Properties predicted by machine learning for real and hypothetical materials (not simulated directly)

formula, space group, system, method, remark, result
Ba3ScSb3, P21/c, La on the Ba site, "an ML model of the study of a defect (r2SCAN, against HSE06's band edges)", further charges may be stable, "defect's formation energy in mid-gap, under the growth that favours it 0.2 eV"
Mg3Te2Se, Cc, "F on Se's site, in the growth that favours it most", ML-r2SCAN+rVV10 with HSE06 band edges, further charges may be stable, formation energy with Fermi level in mid gap 1.2 eV
ZnS, P63mc, interstitial O, "an ML model of the study of a defect (r2SCAN, against HSE06's band edges)", further charges may be stable, "defect's formation energy in mid-gap, under the growth that favours it 2.1 eV"
MgTe, Fm-3m, Al on the Mg site, "an ML model of the study of a defect (r2SCAN, against HSE06's band edges, with one trapped carrier's self-interaction removed)", further charges may be stable, "defect's formation energy in mid-gap, under the growth that favours it 0.4 eV"
Ge(SO3)2, P21/c, "As on the Ge site, defect formation energy minimized over growth conditions", ML-r2SCAN with HSE06 band edges, further charges may be stable, formation energy with Fermi level in mid gap 1.5 eV
NbS3, P21/c, "P on the S site, defect formation energy minimized over growth conditions", ML-r2SCAN+rVV10 with HSE06 band edges, further charges may be stable, formation energy with Fermi level in mid gap 1.2 eV
Li4P2S6, P-3m1, "Se on the S site, defect formation energy minimized over growth conditions", ML-r2SCAN with HSE06 band edges, further charges may be stable, formation energy with Fermi level in mid gap 0.1 eV
ZnGeN2, Pmc21, "Al on Zn's site, in the growth that favours it most", ML-r2SCAN with HSE06 band edges, further charges may be stable, formation energy with Fermi level in mid gap -0.3 eV
InAl3Sb4, I-42m, "Sb-on-Al antisite, defect formation energy minimized over growth conditions", ML-r2SCAN+rVV10 with HSE06 band edges, further charges may be stable, formation energy with Fermi level in mid gap 1.5 eV
Cu2HgSiS4, Pmn21, "Al on Si's site, in the growth that favours it most", ML-r2SCAN with HSE06 band edges, further charges may be stable, formation energy with Fermi level in mid gap 0.3 eV
Bi2(SeO3)3, P21/c, "vacant O site, defect formation energy minimized over growth conditions", ML-r2SCAN with HSE06 band edges, further charges may be stable, formation energy with Fermi level in mid gap 1.2 eV
YSc3O6, P21/m, "Hf on Sc's site, in the growth that favours it most", ML-r2SCAN with HSE06 band edges, further charges may be stable, formation energy with Fermi level in mid gap -2.0 eV
FrSe3, P-421m, "I on Se's site, in the growth that favours it most", ML-r2SCAN+rVV10 with HSE06 band edges, further charges may be stable, formation energy with Fermi level in mid gap 1.3 eV
Sr2ScGaO5, Ima2, "Gd on the Sr site, defect formation energy minimized over growth conditions", ML-r2SCAN with HSE06 band edges, further charges may be stable, formation energy with Fermi level in mid gap -0.5 eV
Mg2VN3, C2/c, "interstitial Mg, defect formation energy minimized over growth conditions", ML-r2SCAN with HSE06 band edges, further charges may be stable, formation energy with Fermi level in mid gap 2.4 eV
Rb2NdLuTe2S2, Pbcn, "Nd vacancy, in the growth that favours it most", ML-r2SCAN+rVV10 with HSE06 band edges, further charges may be stable, formation energy with Fermi level in mid gap 1.7 eV
Ta2RuPdSn2, I-42d, "vacant Pd site, defect formation energy minimized over growth conditions", ML-r2SCAN with HSE06 band edges, further charges may be stable, formation energy with Fermi level in mid gap 2.5 eV
CuSCN, R3m, interstitial H atom, "an ML model of the study of a defect (r2SCAN, against HSE06's band edges, with one trapped carrier's self-interaction removed)", further charges may be stable, "defect's formation energy in mid-gap, under the growth that favours it 0.8 eV"
Mg2Cd2Te3Se, C2, "Br on Te's site, in the growth that favours it most", ML-r2SCAN+rVV10 with HSE06 band edges, further charges may be stable, formation energy with Fermi level in mid gap 0.3 eV
Ta2V4O15, P4/n, "interstitial Ta, in the growth that favours it most", ML-r2SCAN with HSE06 band edges, further charges may be stable, formation energy with Fermi level in mid gap -1.3 eV
CuNb2O6, P42/mnm, "F on O's site, in the growth that favours it most", ML-r2SCAN with HSE06 band edges, further charges may be stable, formation energy with Fermi level in mid gap -0.4 eV
LiInMo3O8, P3m1, "Mg on the Li site, defect formation energy minimized over growth conditions", ML-r2SCAN with HSE06 band edges, further charges may be stable, formation energy with Fermi level in mid gap 0.1 eV
C6H13InO3, P1, "C-on-In antisite, defect formation energy minimized over growth conditions", ML-r2SCAN with HSE06 band edges, further charges may be stable, formation energy with Fermi level in mid gap 2.7 eV
BeCdSi2P4, I-4, "As on the Be site, defect formation energy minimized over growth conditions", ML-r2SCAN with HSE06 band edges, further charges may be stable, formation energy with Fermi level in mid gap 1.6 eV
CdZn4Te4Se, Imm2, "N on the Se site, defect formation energy minimized over growth conditions", ML-r2SCAN+rVV10 with HSE06 band edges, further charges may be stable, formation energy with Fermi level in mid gap 1.5 eV
Sr2SnSiP4, I-4, "vacant Sn site, defect formation energy minimized over growth conditions", ML-r2SCAN with HSE06 band edges, further charges may be stable, formation energy with Fermi level in mid gap 1.9 eV
Sr3SiO5, I4/mmm, "vacant Sr site, defect formation energy minimized over growth conditions", ML-r2SCAN with HSE06 band edges, further charges may be stable, formation energy with Fermi level in mid gap -0.5 eV
Al5As3SeS2, Pmc21, "vacant S site, defect formation energy minimized over growth conditions", ML-r2SCAN+rVV10 with HSE06 band edges, further charges may be stable, formation energy with Fermi level in mid gap 1.8 eV
Zn3(VO4)2, P1, "vacant Zn site, defect formation energy minimized over growth conditions", ML-r2SCAN with HSE06 band edges, further charges may be stable, formation energy with Fermi level in mid gap 2.3 eV
Li2BeTi2N4, R-3m, vacant N site, "an ML model of the study of a defect (r2SCAN, against HSE06's band edges)", further charges may be stable, "defect's formation energy in mid-gap, under the growth that favours it -0.3 eV"
In6S7, P21/m, "Pd on S's site, in the growth that favours it most", ML-r2SCAN with HSE06 band edges, further charges may be stable, formation energy with Fermi level in mid gap 1.3 eV
GeTaO4, C2/c, "interstitial Ta, defect formation energy minimized over growth conditions", ML-r2SCAN with HSE06 band edges, further charges may be stable, formation energy with Fermi level in mid gap 4.0 eV